{"formula": "Hf7Pt6Cu3O3", "sg": "Pm-3m", "xc": "ML-r²SCAN", "bulk modulus [GPa]": 201}
{"formula": "AgZn₂Br₆", "sg": "No. 2", "xc": "ML-HSE06", "predicted band gap [eV]": 1.1}
{"formula": "Li₅Ta₃Si₄O", "sg": "No. 62", "xc": "ML-r²SCAN", "formation energy [eV per atom]": -0.7}
{"formula": "Na₂HfS₃", "sg": "No. 70", "xc": "ML-r2SCANh", "electronic permittivity": 5.0}
{"formula": "SrCeCl6", "sg": "R-3", "xc": "ML-r2SCAN+rVV10", "mean electron effective mass [electron masses]": 48}
{"formula": "AlSc₈N₄", "sg": "No. 87", "case": "(001) surface plane", "xc": "ML-r²SCAN", "work function [eV]": 3.3}
{"formula": "Mn₅Zn", "sg": "No. 189", "xc": "ML-r²SCAN", "predicted band gap [eV]": 0.0}
{"formula": "Nb₃CoMnAlSi₂", "sg": "No. 12", "xc": "ML-r²SCAN", "formation energy [eV per atom]": -0.6}